Machine-learning estimates for known or invented materials (not first-principles results):

Within ML-r²SCAN, Lu4Cu3MoO12(001) surface (#11) is found to have a predicted surface band gap of 0.62 eV. RbTl2Br3 (#139) was studied in ML-r2SCAN+rVV10 shifted to the HSE06 gap, where its Abbe no. equals 15.2. Within ML-r²SCAN, La2CuGa7 (#99) is found to have a ⟨ε2^inter⟩ (800–2500 nm) of 51.3. Within ML-r²SCAN, BaMgMn2O6 (#38) is found to have an ωLO,max of 753 cm⁻¹. Li(InH3)I (P21/m) was studied in ML-r2SCAN + spin-orbit coupling, where its bandgap (r2SCAN, SOC included) equals 3.14 eV. Within ML-r²SCAN, Y4Ga2CoCu2Rh (#1) is found to have a minimum principal-axis bare plasma energy ħω_p,min of 2.05 eV. Within ML-r2SCAN and r2SCAN+rVV10, Cs3As (#194) is found to have a vibrational part of the static dielectric constant of 6.9. Within ML-r²SCAN, Mn6Tc10Ir4C5 (#25) is found to have a total magnetic moment per atom of 0.001 Bohr magnetons per atom.